| Crystal | Space group | System | Theory | Remark | Result |
|---|---|---|---|---|---|
| LaFe2YO6 | #146 | - | ML-r2SCAN+U and HSE06 | - | εs 29.4 |
| AgBeAlS3 | #4 | carriers: holes | ML-HSE06 with spin-orbit coupling where it matters, averaged at 300 K, over all directions | - | avg. mh* at the HSE06 level 1.41 mₑ |
| C17H12ClBrO5 | #2 | - | ML-HSE06 | - | predicted energy band gap 3.41 eV |
| Na3Ca2NbO6 | #55 | calculated at 300 K | ML-r2SCAN | - | lattice thermal conductivity κl in the absence of isotopic disorder 3.9 W m-1 K-1 |
| YRh5 on a ZnS(110) substrate | - | - | ML-r2SCAN | - | interface energy E_int -0.39 J m-2 |
| (331)-oriented ZrCoRhIn surface | #216 | - | ML-BEEF-vdW, on RPBE's structures | - | ΔE_CO* (BEEF-vdW) -1.81 eV |
| MgZnTe2 | #8 | - | ML-r2SCAN+rVV10 | without LO-TO splitting | top zone-centre optical mode 270 cm⁻¹ |
| Y2AsSe | #59 | - | ML-r2SCAN | - | predicted energy band gap 0.00 eV |
| TiFeCoPt | #47 | - | ML-r2SCAN | - | bulk modulus B0 189 GPa |
| AgBeAlO3 | #156 | - | ML-r2SCAN | - | formation energy -2.39 eV per atom |
| amorphous Ni88In12 oxide | - | - | ML-r2SCAN with HSE06's shift | a learned potential made the glass; this method failed a lab check | predicted Tauc-plot optical bandgap 3.29 eV |
| a-Zr0.9Ga0.1O1.95/GaN interface | - | - | ML-r2SCAN with hybrid band edges | a learned potential made the glass; this method failed a lab check | conduction band discontinuity (Zr0.9Ga0.1O1.95 relative to GaN) 1.36 eV |
| Ti | #194 | Pd at infinite dilution | ML-r2SCAN | - | impurity solution energy relative to its pure element -0.73 eV |
| Sb | R-3m | dilute Ta solute | ML-r2SCAN+rVV10 | - | impurity solution energy relative to its pure element 2.27 eV |
| Li13Sn5 | #164 | - | ML-r2SCAN+rVV10 | - | formation energy -0.43 eV per atom |
| NaCuF3 | I4/mcm | - | ML-r2SCAN | - | bulk modulus B0 73 GPa |
| Pd with V in solid solution (650 K) | - | - | ML-r2SCAN | - | Gibbs free energy of grain boundary segregation -0.08 eV |
| ZrB12 | #166 | - | ML-r2SCAN | - | resistivity ρ at 300 K 18.3 μΩ-cm |
| (103)-oriented Na2IrN surface | #71 | - | ML-r2SCAN+rVV10 | - | γ_surf 0.73 J m-2 |
| NaAlO2 | P63/mmc | interstitial O | ML-HSE06 | further charges may be stable | (0/+) defect level above the top of the valence band 0.87 eV |
| LuCu6Ta7O22 | #148 | - | ML-r2SCAN | - | hole mass 7.3 mₑ |
| Cs10KNa8Bi4 | #1 | - | ML-r2SCAN+rVV10 | - | unscreened plasma frequency 0.99 eV |
| Mo2B on an AlGaN2(10-10) substrate | - | - | ML-r2SCAN with HSE06 band edges | this method failed a lab check | electron injection barrier 1.67 eV |
| C30H32Y2O2S2Ti2 | #2 | - | ML-r2SCAN+rVV10 | - | predicted energy band gap 1.90 eV |
| CuHfSnO5 | #14 | - | ML-r2SCAN+rVV10 | - | formation energy -2.28 eV per atom |
| CaAs2O6 | #15 | temperature: 300 | ML-r2SCAN | - | mean κ_lat at 300 K with no phonon–isotope scattering (r2SCAN phonon BTE) 2.03 W m-1 K-1 |
| (101)-oriented Fe3Rh4Al surface | #229 | - | ML-r2SCAN | - | γ_surf 2.43 J m-2 |
| MgSrO2 | #59 | - | ML-r2SCAN+rVV10 | - | modulus of elasticity in shear 67 GPa |
| Ru2Sn3 | #139 | one tin and one ruthenium atom with their lattice sites swapped, charge: 0 | ML-r2SCAN | - | ΔE for site exchange of a nearby atom pair 3.25 eV |
| Hf(0001) on PbF2(111) (fluorite structure) | - | - | ML-r2SCAN+rVV10 with HSE06 band edges | - | electron injection barrier 2.04 eV |
| (11-23)-oriented Chevrel-phase Mo3Se4 surface | - | - | ML-RPBE | - | RPBE-calculated adsorption energy E_ads for CO -1.02 eV |
| ScAgAs2Se6 bilayer | - | - | ML-r2SCAN+rVV10 | this method failed a lab check | interlayer separation energy 0.278 J m-2 |